compound	space group	case	theory	remark	result
non-crystalline Hf0.21Te0.28S0.51	-	-	ML-r2SCAN	a learned potential made the glass	static dielectric constant 19.5
trigonal Hf3NbAl2	P-3m1, no. 164	(11-21) slab	ML-PBEsol	-	surface energy 2.25 J/m²